| Crystal | Symmetry | System | Method | Remark | Result |
|---|---|---|---|---|---|
| GaFeSi | #47 | - | ML-r2SCAN, quasi-harmonic to first order | - | average linear CTE at 300 K (r2SCAN) 11.0 ×10⁻⁶ K⁻¹ |
| amorphous Sb32Se68 | - | - | ML-r2SCAN+rVV10 | a learned potential made the glass | mass density (ρ) 5.10 g/cc |
| orthorhombic InS (010)/rhombohedral RbSmO2 (10-14) | - | - | ML-r2SCAN+rVV10 with HSE06 band edges | 4f levels left out | barrier height for holes going from InS to RbSmO2 0.39 eV |
| Ag2GaAlS4 | I-4 | Al and Ga on each other's sites, charge: 0 | ML-r2SCAN+rVV10 | - | antisite pair formation energy (nearby sites) 0.09 eV |
| CeNaK2CsO4 | #12 | at 300 K | ML-r²SCAN | - | isotope-pure lattice thermal conductivity (LTC) 2.26 W/mK |
| β-BaCu4S3 (010)/hexagonal CdS (11-20) stack, fit 4 | - | - | ML-r2SCAN+rVV10 | this method failed a lab check | W_sep 0.56 J/m^2 |
| bismuth | #166 | single nickel impurity atom | ML-r2SCAN+rVV10 | - | enthalpy of solution from the pure element 1.80 eV |
| Mg13K | #147 | - | ML-r²SCAN | - | modulus of rigidity 17.6 GPa |